Machine-learning estimates, not calculations

When P63/mmc Zn(0001) on C2/m MgV2O6(001) is calculated with ML-estimated r2SCAN+rVV10 (remark: this method failed a lab check: work of separation), the work of separation is 0.49 J/m². We ran ML-estimated r2SCAN+rVV10 on a tetragonal ZnGa2S4(100)/anti-Ruddlesden–Popper Ca4Bi2O(001) stack and found that its work of separation is 0.44 J/m². We ran ML-estimated r2SCAN+rVV10 on a cubic BeSe(110)/orthorhombic perovskite NaMgF3(010) stack and found that its work of separation is 0.58 J/m². When Im-3m Mo(110) on Pm-3n Mo3Ga(110) is calculated with ML-estimated r2SCAN+rVV10, the work of separation is 5 J/m². We ran ML-estimated r2SCAN+rVV10 on Pd(001) on top of BaO(001) (remark: this method failed a lab check: a work of adhesion's change between two substrates) and found that its work of separation is 1.23 J/m². We ran ML-estimated r2SCAN+rVV10 on Cd(0001) on top of ZnAl2O4(001) (remark: this method failed a lab check: a work of adhesion's change between two substrates) and found that its work of separation is 0.51 J/m². When a tetragonal CuAu(101)/cubic SrS(100) stack is calculated with ML-estimated r2SCAN+rVV10 (remark: this method failed a lab check: work of separation), the work of separation is 0.92 J/m². When a rock-salt InTe(111)/trigonal AgScSe2(10-14) stack is calculated with ML-estimated r2SCAN+rVV10 (remark: this method failed a lab check: work of separation), the work of separation is 0.76 J/m². We ran ML-estimated r2SCAN+rVV10 on AgMg(110) on top of Pd2Si(10−11) (remark: this method has passed no lab check, and failed one on pairs that react) and found that its work of separation is 2.3 J/m². We ran ML-estimated r2SCAN+rVV10 on an orthorhombic SrNbO3(010)/B2 TbMg(100) stack and found that its work of separation is 2.53 J/m². We ran ML-estimated r2SCAN+rVV10 on a C15 ScNi2(100)/cubic MgAg(110) stack and found that its work of separation is 2.68 J/m². We ran ML-estimated r2SCAN+rVV10 on a tetragonal Fe2B(101)/hexagonal NbN(10-11) stack and found that its work of separation is 3.94 J/m². We ran ML-estimated r2SCAN+rVV10 on a hexagonal LiPd(10-10)/cubic RbCaF3(100) stack (remark: this method failed a lab check: work of separation) and found that its work of separation is 0.81 J/m². We ran ML-estimated r2SCAN+rVV10 on a trigonal Ag2F(10-10)/tetragonal CuInS2(110) stack (remark: this method failed a lab check: work of separation) and found that its work of separation is 1.21 J/m². We ran ML-estimated r2SCAN+rVV10 on a TiSi2(111) (Fddd)/α-MoGe2(001) stack and found that its work of separation is 3.22 J/m². We ran ML-estimated r2SCAN+rVV10 on a hexagonal Na3Sb(0001)/tetragonal CdAs2(100) stack and found that its work of separation is 1.04 J/m². When a tetragonal TiAl3(001)/orthorhombic SrNbO3(010) stack is calculated with ML-estimated r2SCAN+rVV10, the work of separation is 2.54 J/m². We ran ML-estimated r2SCAN+rVV10 on P63mc MoN(11-20) on Pm-3m ScRh3(111) and found that its work of separation is 4.32 J/m². When a pyrite-type PdSb2(111)/trigonal TiSe2(0001) stack is calculated with ML-estimated r2SCAN+rVV10, the work of separation is 0.93 J/m². When an orthorhombic IrGe(001)/orthorhombic LiC(011) stack is calculated with ML-estimated r2SCAN+rVV10 (remark: this method failed a lab check: work of separation), the work of separation is 1.16 J/m². When a bcc Li(110)/hexagonal SrAgP(0001) stack is calculated with ML-estimated r2SCAN+rVV10 (remark: this method failed a lab check: work of separation), the work of separation is 1.42 J/m². When a fcc Au(100)/tetragonal TaAs(101) stack is calculated with ML-estimated r2SCAN+rVV10, the work of separation is 2.46 J/m². When a cubic Lu2O3(110)/rhombohedral LaAlO3(11-20) stack is calculated with ML-estimated r2SCAN+rVV10, the work of separation is 1.84 J/m². When a cubic Co2MnSi(211)/hexagonal Pd2Ge(11-21) stack is calculated with ML-estimated r2SCAN+rVV10, the work of separation is 3.25 J/m². We ran ML-estimated r2SCAN+rVV10 on Hf(0001) on top of Bi2O3(010) (remark: this method failed a lab check: a work of adhesion's change between two substrates) and found that its work of separation is 2.77 J/m². We ran ML-estimated r2SCAN+rVV10 on a fcc Pt(111)/orthorhombic InS(101) stack (remark: this method failed a lab check: work of separation) and found that its work of separation is 1.76 J/m². We ran ML-estimated r2SCAN+rVV10 on a rhombohedral RbErS2(10-14)/zinc-blende AlSb(110) stack and found that its work of separation is 0.5 J/m². We ran ML-estimated r2SCAN+rVV10 on Pm-3m ThRh3(110) on Pnma YScO3(001) (remark: this method failed a lab check: work of separation) and found that its work of separation is 2.22 J/m². When Y(0001) on top of K-terminated KMgF3(001) is calculated with ML-estimated r2SCAN+rVV10 (remark: this method failed a lab check: a work of adhesion's change between two substrates), the work of separation is 0.47 J/m². When an α-MoGe2(001)/cubic CsH(110) stack is calculated with ML-estimated r2SCAN+rVV10 (remark: this method failed a lab check: work of separation), the work of separation is 1.27 J/m². When a cubic Fe(100)/bcc V(100) stack is calculated with ML-estimated r2SCAN+rVV10, the work of separation is 6.3 J/m². We ran ML-estimated r2SCAN+rVV10 on a bcc Li(110)/hexagonal Nb4AlC3(0001) stack and found that its work of separation is 2.17 J/m².